Learned estimates of DFT results for real and hypothetical materials (not simulated directly).

We ran ML-r²SCAN+rVV10 on a (010)-oriented Sr$_5$Si$_2$P$_6$ surface [Pbam] and found that its surface energy is 0.9 J/m2.
When a (0001)-oriented Fe$_2$Cr$_5$Al$_2$Ti$_5$C$_9$ surface [P-3m1] is calculated with ML-r²SCAN, the surface energy is 1.7 J/m2.
When the (110) surface of LiBaPd [Pnma] is calculated with ML-r²SCAN, the surface energy is 0.5 J/m2.
We ran ML-r²SCAN on a (01-15)-oriented In$_2$Mg$_{24}$Sb$_{13}$Se$_{13}$ surface [R3] and found that its surface energy is 0.5 J/m2.
We ran ML-r²SCAN+rVV10 on a (331)-oriented ZnAu$_2$Te surface [Fm-3m] and found that its surface energy is 0.4 J/m2.
When the (103) surface of Sc6Mn2Ga [Immm] is calculated with ML-r²SCAN, the surface energy is 1.4 J/m2.
We ran ML-r²SCAN on a (11-2)-oriented Au$_2$Ta$_6$Hf surface [C2/m] and found that its surface energy is 2.3 J/m2.
We ran ML-r²SCAN+rVV10 on a (010)-oriented SnY$_2$Se$_4$ surface [Cmc2$_1$] and found that its surface energy is 0.3 J/m2.